Estimates from a network trained on simulations.

Compound, Symmetry, System, Functional, Formation energy [eV]
AgAuI4, C2/c, "neutral I vacancy, I-rich", ML-r2SCAN+rVV10, 1.13
CaRaTi2O6, R3, "neutral V_O defect, at the O-rich extreme", ML-r2SCAN meta-GGA, 5.76
PdZn2Be3, P-3m1, "neutral V_Zn defect, at the Zn-rich extreme", ML-r2SCAN+rVV10, 0.65
Pb3FeRuO6, C2/c, "neutral V_Fe defect, at the Fe-rich extreme", ML-r2SCAN+U, 1.95
Cd8Te7S, F-43m, "neutral V_Cd defect, at the Cd-rich extreme", ML-r2SCAN+rVV10, 2.73
Ba2Ca4Al21Cu3, I4/mmm, "neutral V_Ca defect, at the Ca-rich extreme", ML-r2SCAN meta-GGA, 2.42
TaMnIr2, P4/mmm, "neutral V_Mn defect, at the Mn-rich extreme", ML-r2SCAN meta-GGA, 2.29
Pt5Cu6Ag, Cmmm, "neutral V_Ag defect, at the Ag-rich extreme", ML-r2SCAN meta-GGA, 1.05
Fe2V4S13, P2_1/c, "neutral Vac_V defect, at the V-rich extreme", ML-r2SCAN+U, 4.39
C13H9BrN2, P-1, "neutral V_C defect, at the C-rich extreme", ML-r2SCAN+rVV10, 0.21
Ba2ThS6, P4_2/nmc, "neutral V_Th defect, at the Th-rich extreme", ML-r2SCAN+rVV10, 9.36
Hf3TiTe8, P-6m2, "neutral V_Te defect, at the Te-rich extreme", ML-r2SCAN+D4, 2.27
Sc2Ge2Te5, Cm, "neutral V_Te defect, at the Te-rich extreme", ML-r2SCAN+rVV10, 2.24
Y2HfN3, Immm, "neutral V_N defect, at the N-rich extreme", ML-r2SCAN meta-GGA, 4.32
Sc12TiRu15Pt2, P4/mmm, "neutral V_Sc defect, at the Sc-rich extreme", ML-r2SCAN meta-GGA, 4.14
Ca6TeWO12, P-1, "neutral V_Ca defect, at the Ca-rich extreme", ML-r2SCAN meta-GGA, 9.35
NiZn2O3, P-3, "neutral V_O defect, at the O-rich extreme", ML-r2SCAN meta-GGA, 3.93
SrAu2Al, Pnma, "neutral Al vacancy, Al-rich", ML-r2SCAN meta-GGA, 1.37
RbLiWO4·H2O, Pbca, "neutral V_O defect, at the O-rich extreme", ML-r2SCAN meta-GGA, 4.09
LaCa3Ag2, P6/mmm, "neutral V_Ca defect, at the Ca-rich extreme", ML-r2SCAN meta-GGA, 1.25
K2PuHfTe4, P2/m, "neutral V_K defect, at the K-rich extreme", ML-r2SCAN+rVV10, 1.52
Cu2MnSnTe4, Cmmm, "neutral V_Cu defect, at the Cu-rich extreme", ML-r2SCAN+rVV10, 0.04
Ca2AuGe, R3m, "neutral V_Ge defect, at the Ge-rich extreme", ML-r2SCAN+rVV10, 1.80
YPd2Zn2, P21/m, "neutral Y vacancy, Y-rich", ML-r2SCAN meta-GGA, 3.65
In3SbSe3, Cm, "neutral V_Se defect, at the Se-rich extreme", ML-r2SCAN+rVV10, 1.71
TmCu4Be, R3m, "neutral Cu vacancy, Cu-rich", ML-r2SCAN meta-GGA, 1.30
Na2GeTe3, P21/c, "neutral Te vacancy, Te-rich", ML-r2SCAN+rVV10, 0.84
SrPr2Si2S8, Cc, "neutral V_Sr defect, at the Sr-rich extreme", ML-r2SCAN+rVV10, 7.74
Ac2BiO6, P321, "neutral V_O defect, at the O-rich extreme", ML-r2SCAN meta-GGA, -0.21
ScFe2Sn, P4/mmm, "neutral V_Sc defect, at the Sc-rich extreme", ML-r2SCAN meta-GGA, 1.70
BaZnAs2O7, P-1, "neutral V_As defect, at the As-rich extreme", ML-r2SCAN meta-GGA, 8.19
Fr6Ag3Ta2SbTe12, Cc, "neutral V_Ag defect, at the Ag-rich extreme", ML-r2SCAN+rVV10, 1.00